Approximate values: calculated results with some random noise added.

Within the approximate r2SCAN+rVV10 with HSE06 band edges approximation, the hole barrier for VN(100) on top of NaTlO₂(101̄4) (remark: this method failed a lab check: a barrier's change between two metals on one substrate) takes the value about 2.51 eV.
The table lists the approximate r2SCAN meta-GGA free energy of segregation to grain boundaries for a solid solution of selenium in platinum at a temperature of 750 K as -0.7 eV.
At the approximate HSE06 hybrid DFT level, the binding energy (positive if they attract) (between neutral defects) for Si on C's site next to interstitial F in 4H-SiC (P63mc) is about 1.67 eV.
Within approximate r2SCAN+rVV10 with HSE06 band edges, the electron barrier from the lower sheet into the upper for BiTeI on Mo0.75W0.25S2 comes to -1.13 eV.
Result for Sb substituting for Ge or Si at the Si₀.₇₅Ge₀.₂₅/Si(110) heterointerface (1.19 × 10¹⁴ atoms per square centimeter) (remark: the alloy is an ordered stand-in), approximate HSE06 hybrid DFT level, segregation energy (from the interior of Si0.75Ge0.25): about 0.0 eV.
For reference, the approximate HSE06 hybrid DFT migration barrier (along [0 0 1]) for tungsten hopping between interstitial positions in zircon-type ZrSiO₄ (I4₁/amd, +6 charge state) is 1.6 eV.
Applied to Mg₄Ta₂O₉(0001) with a Ba₄As₂O(101) overlayer, approximate r2SCAN+rVV10 with HSE06 band edges gives the conduction offset (film less substrate) as about -1.4 eV.
Approximate HSE06 hybrid DFT predicts the transition level above valence band (+2/+1) for the germanium–nitrogen complex (Ge_Al–N_O) in corundum (Al₂O₃) to be 1.2 eV.
For a system consisting of Ge migration by the vacancy mechanism in C (Fd-3m, diamond-cubic, on C's site, paired with a vacancy of C, charge -2), the approximate HSE06 hybrid DFT top of the highest hop in which the guest moves is about 8.62 eV.
The short answer is that the approximate HSE06 hybrid DFT binding energy (positive if they attract) (N_O(0) + v_O(+1) → N_O–v_O(+1)) for the nitrogen–vacancy complex (N_O–Vac_O) in alpha-quartz SiO₂ (remark: N_O–v_O(+1) has rearranged away from the named sites) is about 3.45 eV.
The approximate HSE06 hybrid DFT value of the transition level below conduction band (-1/-2) for Ti on Al's site next to interstitial H in alpha-Al2O3 (R-3c) is about 0.50 eV.
Here the binding energy (positive if they attract) (between neutral defects) for the hafnium–oxygen complex (Hf_Al–O_N) in wurtzite AlN is given by approximate HSE06 hybrid DFT as 1.1 eV.
The approximate r2SCAN meta-GGA functional places the top of the highest hop in which the guest moves for Zr migration by the vacancy mechanism in Y2O3 (Ia-3, bixbyite, on Y's site, paired with a vacancy of Y, charge -2) at 3.33 eV.
Our approximate r2SCAN (VASP, relaxed) estimate of the shift of the electron barrier for sulfur substituted for silicon at site 5 (next to 6 Ti and 2 Si) in atomic layer 1 of wide sample 8 of an amorphous Ti₀.₅₀Si₀.₅₀ contact on silicon is -0.02 eV.
At the approximate r2SCAN meta-GGA level, the migration barrier (along [0 0 1]) for lithium hopping between interstitial positions in wurtzite ZnO (P6₃mc, +1 charge state) is 0.03 eV.
The approximate HSE06 hybrid DFT result for the valence band offset (In0.5Al0.5P less In0.5Ga0.5P) of the interface of In0.5Al0.5P on In0.5Ga0.5P(001) is -0.09 eV.
The approximate HSE06 hybrid DFT value of the binding energy (positive if they attract) (Fermi level at the valence band's top) for O on S's site next to W on Mo's site in 2H-MoS2 (P63/mmc) is 0.2 eV.
Turning to Ru deposited on CdS(0001̄) (remark: this method failed a lab check: a barrier's change between two contacts on one III–V crystal; this method failed a lab check: a barrier's change between two nitrides or other such compounds on Si or Ge), the approximate r2SCAN with HSE06 band edges electron barrier amounts to about 0.97 eV.
